Machine-learning estimates (not calculations)

* Ga₄Co₉Ce (I4/mcm, #140): ML-r2SCAN meta-GGA stiffness coefficient c11 232 GPa
* BiPbInF₆ (P3, #143): ML-r2SCAN+U+rVV10 stiffness coefficient c11 83 GPa
* Ga₄PtRuSc₂ (Amm2, #38): ML-r2SCAN meta-GGA stiffness coefficient c11 159 GPa
* Au₂NiGeO₄ (P2/m, #10): ML-r2SCAN+U stiffness coefficient c11 259 GPa
* AuRuBa₂N (P4/mmm, #123): ML-r2SCAN meta-GGA stiffness coefficient c11 104 GPa
* Ni₂AgMg (P4/mmm, #123): ML-r2SCAN meta-GGA stiffness coefficient c11 166 GPa
* PaPdSe₃ (Pnma, #62): ML-r2SCAN meta-GGA stiffness coefficient c11 107 GPa
* Pt₂Ru₂Ir₁₅Ni₄Fe₄ (P4/mmm, #123): ML-r2SCAN meta-GGA stiffness coefficient c11 485 GPa